formula, symmetry, theory, result
AlGaSb2(110) contacted by Ti3Ga, -, ML-r²SCAN, interfacial energy 0.65 J/m2
Nb2RuNi, P4/mmm, ML-r²SCAN, Drude plasma frequency 5.67 eV